crystal, symmetry, system, method, remark, result
Hf48IrSi15, "P1, No. 1", -, ML-r2SCAN, -, shear modulus 70 GPa
La8InGe2W4Au2, "C2/m, No. 12", -, ML-HSE06, -, predicted band gap 0.00 eV
Ca2Zn12CdTe3S12, F-43m, -, ML-r2SCAN+rVV10, -, shear modulus 21.3 GPa
tetragonal SrWO4(001)/cubic AlP(110) heterojunction, -, -, ML-r2SCAN+rVV10 with HSE06 band edges, -, valence offset (film less substrate) -3.42 eV
YGaAl, "P63/mmc, No. 194", -, ML-r2SCAN, -, bulk modulus 78 GPa
non-crystalline B14Fe59Ni8Si19, -, -, ML-r2SCAN, a learned potential made the glass; the modulus is about 15% above a fully relaxed glass's, Young's modulus 169 GPa
BaLa2MnAl2O9, P4/nmm, -, ML-HSE06, -, formation energy -3.04 eV/atom
HfZn2–H-terminated diamond(110) interface, -, -, ML-r2SCAN with HSE06 band edges, this method failed a lab check, electron barrier 4.91 eV
"largely disordered Au3Ag/amorphous HfO2 interface, interfacial oxygen 7 nm⁻²", -, -, ML-r2SCAN, a learned potential made the glass; this method failed a lab check, effective work function 6.40 eV
Y4Co10Ag3Ge, "P-3m1, No. 164", -, ML-r2SCAN, -, predicted band gap 0.00 eV
"CdAl/amorphous Al2O3 interface, interfacial oxygen 4.5 nm⁻²", -, -, ML-r2SCAN, a learned potential made the glass; this method failed a lab check, effective work function 4.04 eV
ZrIrPt, "R3m, No. 160", -, ML-r2SCAN, -, formation energy -0.91 eV/atom
Mg2Si2As3P, "C2, No. 5", substitutional Pd on the Si site (PdSi), "an ML model of the study of a defect (r2SCAN, against HSE06's band edges)", further charges may be stable, "defect's formation energy in mid-gap, under the growth that favours it 2.64 eV"
amorphous Fe66Cu18P16, -, -, ML-r2SCAN, a learned potential made the glass, formation energy -0.03 eV/atom
Fe3Si–diamond(110) interface, -, -, ML-r2SCAN with HSE06 band edges, this method failed a lab check, electron barrier 4.21 eV
Mg13Ni4VO18, P4/nmm, -, ML-r2SCAN+U, -, mean electron effective mass 3.6 m_e
"InP/ZnCdSe (Zn fraction 0.625) heterostructure, pseudomorphic on InP(001)", -, -, ML-HSE06 + SOC, this method failed a lab check, electron barrier from the first layer into the second 0.04 eV
BaZnO2, "P3121, No. 152", "substitutional Te on the Ba site (TeBa), in the growth environment that most promotes this defect", ML-r2SCAN with HSE06 band edges, further charges may be stable, formation energy with Fermi level in mid gap 2.30 eV
amorphous SiO2/HfO2 stack with an oxide layer whose cations are 75% cerium and 25% europium, -, -, ML-r2SCAN, a learned potential made the glass; this method failed a lab check; the HfO2 is largely crystalline, threshold shift -0.465 V
In2YIr2, "P-3m1, No. 164", (10-10) surface, ML-r2SCAN+rVV10, -, surface energy 1.52 J/m2
fluorite-type NiSi2(110)/cubic ZrO2(110) interface, -, -, ML-r2SCAN+rVV10, this method failed a lab check, work of separation 1.37 J/m²
LiMg2Ta4CrCo2O16, "P-4m2, No. 115", -, ML-r2SCAN+U, -, predicted band gap 1.79 eV
Ta(110) on CdF2(110) (fluorite structure), -, -, ML-r2SCAN+rVV10, this method failed a lab check, work of separation 2.37 J/m²
amorphous S oxynitride with 40% N, -, -, ML-r2SCAN, a learned potential made the glass, formation energy -1.31 eV/atom